Properties predicted by machine learning for possibly hypothetical materials (not calculations)

Gd2O3 (10-14) (R-3c) was studied in ML-r2SCAN+U, where its surface energy γ equals 1.26 J/m^2. Within ML-r2SCAN, Ta10Ti3C10N3 (01-12) (P-3) is found to have a surface energy γ of 1.72 J/m^2. Within ML-r2SCAN, In5NiSb3Ir5 (100) (P4mm) is found to have a surface energy γ of 1.08 J/m^2. The (10-10) surface of KHg2O2I (P6222) was studied in ML-r2SCAN, where its surface energy γ equals 0.21 J/m^2. Within ML-r2SCAN, InCo2As (110) (Pnma) is found to have a surface energy γ of 1.05 J/m^2. Within ML-r2SCAN+rVV10, Pa2Ir6B (311) (Fm-3m) is found to have a surface energy γ of 2.59 J/m^2. The (13-3) surface of Ca2SnGeS4 (Cm) was studied in ML-r2SCAN+rVV10, where its surface energy γ equals 0.54 J/m^2. ZrWSi (11-20) (P-62m) was studied in ML-LDA, where its surface energy γ equals 2.77 J/m^2.